Estimated by a model fitted to DFT

ML-predicted r²SCAN+rVV10 predicts that Fm-3m Co2FeAl(110) on P-4m2 Si3Ge(112) [diamond structure (110)] (remark: this method failed a lab check: work of separation) has a work per unit area to separate the interface into two free surfaces of 3.48 J/m².

ML-predicted r²SCAN+rVV10 predicts that orthorhombic ZrPtGe(101)/cubic BaNbO₃(100) has a work per unit area to separate the interface into two free surfaces of 1.96 J/m².

ML-predicted r²SCAN+rVV10 gives tetragonal Mn₂Au(001)/monoclinic AlNbO₄(20-1) (remark: this method failed a lab check: work of separation) a work per unit area to separate the interface into two free surfaces of 1.15 J/m².

ML-predicted r²SCAN+rVV10 gives cubic Pb(111)/rhombohedral LiRhO₂(10-14) (remark: this method failed a lab check: work of separation) a work per unit area to separate the interface into two free surfaces of 1.44 J/m².

ML-predicted r²SCAN+rVV10 gives trigonal SrMg₂As₂(0001)/orthorhombic Ag₂GeS₃(010) a work per unit area to separate the interface into two free surfaces of 0.89 J/m².

ML-predicted r²SCAN+rVV10 gives tetragonal Tb₂O₂Te(102)/orthorhombic Li₂PdO₂(001) a work per unit area to separate the interface into two free surfaces of 1.18 J/m².

ML-predicted r²SCAN+rVV10 predicts that Pb(001) on V2C(110) (ζ-Fe2N structure) (remark: this method has passed no lab check, and failed one on pairs that react) has a reversible work per unit area to separate the interface into two free surfaces of 2.08 J/m².

ML-predicted r²SCAN+rVV10 predicts that orthorhombic Mo₂C(010)/cubic YbIn(111) has a work per unit area to separate the interface into two free surfaces of 3.12 J/m².

ML-predicted r²SCAN+rVV10 predicts that I4/m Ti4O5(001) on I4/mcm TiSb2(110) has a work per unit area to separate the interface into two free surfaces of 1.67 J/m².

ML-predicted r²SCAN+rVV10 predicts that P63/mmc Hf(0001) on P-3m1 SrMg2Sb2(10-11) (remark: this method failed a lab check: work of separation) has a work per unit area to separate the interface into two free surfaces of 1.5 J/m².

ML-predicted r²SCAN+rVV10 gives orthorhombic PdGe(111)/hexagonal NbN(10-10) a work per unit area to separate the interface into two free surfaces of 1.43 J/m².

ML-predicted r²SCAN+rVV10 predicts that tetragonal Ta₂Ni(110)/rhombohedral MoS₂(0001) (remark: this method failed a lab check: work of separation) has a work per unit area to separate the interface into two free surfaces of 1.96 J/m².